Estimates for ideal, clean interfaces

trigonal MgO2H2 (0001) with a fcc Rh (100) overlayer
functional: estimated r2SCAN+rVV10
remark: this method failed a lab check: work of separation
separation work: 0.59 J m⁻²

tetragonal BaS3 (001) with a rock-salt MgO (100) overlayer
functional: estimated r2SCAN+rVV10
separation work: 0.32 J m⁻²

tetragonal VNi3 (001) with a L21 Co2FeSi (111) overlayer
functional: estimated r2SCAN+rVV10
separation work: 5.05 J m⁻²

rhombohedral Sb2Te3 (0001) with a hexagonal Cd (0001) overlayer
functional: estimated r2SCAN+rVV10
remark: this method failed a lab check: work of separation
separation work: 0.44 J m⁻²

Na (110)/B-terminated ReB2 (0001) (rhenium diboride structure)
functional: estimated r2SCAN+rVV10
remark: this method has passed no lab check, and failed one on pairs that react
ideal work of separation (W_sep): 1.52 J m⁻²

orthorhombic Ca3VN3 (100) with a cubic TbHg (100) overlayer
functional: estimated r2SCAN+rVV10
remark: this method failed a lab check: work of separation
separation work: 1.92 J m⁻²

Mg (0001)/PdCoO2 (01−11) (delafossite structure)
functional: estimated r2SCAN+rVV10
remark: this method has passed no lab check, and failed one on pairs that react
ideal work of separation (W_sep): 3.2 J m⁻²

orthorhombic RuP2 (010) with a Cu3Au-type PaIr3 (111) overlayer
functional: estimated r2SCAN+rVV10
remark: this method failed a lab check: work of separation
separation work: 4.05 J m⁻²

hexagonal Co (10-10) with a TaN (10-11) (P-6m2) overlayer
functional: estimated r2SCAN+rVV10
separation work: 5.05 J m⁻²

kagome CoSn (0001) with a L12 NbIr3 (111) overlayer
functional: estimated r2SCAN+rVV10
separation work: 5.2 J m⁻²

cubic ZrO2 (110) with a face-centered cubic Ni (111) overlayer
functional: estimated r2SCAN+rVV10
remark: this method failed a lab check: work of separation
separation work: 1.47 J m⁻²

tetragonal AlInAs2 (001) [zincblende (100)] with a rock-salt KF (100) overlayer
functional: estimated r2SCAN+rVV10
separation work: 0.41 J m⁻²